Machine-learning estimates, not calculations

MoO2(10-1) [P2_1/c] on Ta2GaC(0001) [P6_3/mmc] by surrogate r2SCAN+rVV10 => interfacial work of separation 4.09 J/m^2
P6/mmm YB2(10-10) on Pnma Ni2Si(001) by surrogate r2SCAN+rVV10 => interfacial work of separation 4.81 J/m^2
Fd-3m YNi2(100) on C2/c BiVO4(010) by surrogate r2SCAN+rVV10 (remark: this method failed a lab check: work of separation) => interfacial work of separation 2.25 J/m^2
PdAs2(110) [Pa-3] on GaSb(110) [F-43m] by surrogate r2SCAN+rVV10 (remark: this method failed a lab check: work of separation) => interfacial work of separation 1.27 J/m^2
LaAlO3(110) [Pm-3m] on La2Zr2O7(110) [Fd-3m] by surrogate r2SCAN+rVV10 => interfacial work of separation 1.44 J/m^2
CuI(110) [F-43m] on K2S3(110) [Cmc2_1] by surrogate r2SCAN+rVV10 => interfacial work of separation 0.37 J/m^2
Pnma PtSi(100) on P4/mmm CuAu(001) by surrogate r2SCAN+rVV10 => interfacial work of separation 3.41 J/m^2
P42/mnm MoO2(100) on R-3m MoB2(10-14) by surrogate r2SCAN+rVV10 => interfacial work of separation 2.09 J/m^2
I41md TaAs(103) on P63/mmc PtSb(10-10) by surrogate r2SCAN+rVV10 => interfacial work of separation 0.97 J/m^2
KAuO2(011) [Pmmm] on CuRhO2(10-14) [R-3m] by surrogate r2SCAN+rVV10 => interfacial work of separation 1.13 J/m^2
Pm-3m SrHg(111) on Fm-3m Al(100) by surrogate r2SCAN+rVV10 => interfacial work of separation 1.58 J/m^2
VS4(010) [C2/c] on Ag2SO4(111) [Fddd] by surrogate r2SCAN+rVV10 => interfacial work of separation 0.56 J/m^2